Surrogate-model predictions for materials that may not exist:

Ta₃₅Zn₂Mo₃ [Cmcm, no. 63]
functional: ML-r2SCAN meta-GGA
absorption of a small sphere in water (700 to 1350 nm): 4.2 μm²/μm³

ordered Ba₀.₅Sr₀.₅Ca₂Ge₂Ir₂ [Pmm2, no. 25]
functional: ML-r2SCAN meta-GGA
absorption of a small sphere in water (700 to 1350 nm): 6.5 μm²/μm³

Sc₂MgGe₉ [P4/mmm, no. 123]
functional: ML-r2SCAN meta-GGA
absorption of a small sphere in water (700 to 1350 nm): 1.7 μm²/μm³

TmFe₃Mn₄O₁₂ [Im3̄, no. 204]
functional: ML-r²SCAN+U
absorption of a small sphere in water (700 to 1350 nm): 8.3 μm²/μm³

YMgSn₂ [P4/mmm, no. 123]
functional: ML-r2SCAN meta-GGA
absorption of a small sphere in water (700 to 1350 nm): 3.7 μm²/μm³

ZrNbIr₆ [P4/mmm, no. 123]
functional: ML-r2SCAN meta-GGA
absorption of a small sphere in water (700 to 1350 nm): 4.0 μm²/μm³

Ba₂Mo₂O₅ [Imma, no. 74]
functional: ML-r2SCAN meta-GGA
absorption of a small sphere in water (700 to 1350 nm): 8.4 μm²/μm³

La₈Zn₈Ni₅C₉ [Ama2, no. 40]
functional: ML-r2SCAN meta-GGA
absorption of a small sphere in water (700 to 1350 nm): 6.0 μm²/μm³

TiGaSi [Pnma]
functional: ML-r2SCAN meta-GGA
absorption of a small sphere in water (700 to 1350 nm): 4.9 μm²/μm³

AlGe₃Ru₂PtO₈ [Amm2, no. 38]
functional: ML-r2SCAN meta-GGA
absorption of a small sphere in water (700 to 1350 nm): 4.6 μm²/μm³

HfCoNiGa [R3m]
functional: ML-r2SCAN meta-GGA
absorption of a small sphere in water (700 to 1350 nm): 4.6 μm²/μm³

Pt3Te8 [R-3]
functional: ML-r²SCAN+rVV10
absorption of a small sphere in water (700 to 1350 nm): 5.1 μm²/μm³